Surrogate-model predictions for known or invented materials (not first-principles results)

With ML-r2SCAN, we obtain for ScTiPd6 (space group P4/mmm) a longitudinal sound speed of 5.3 km/s.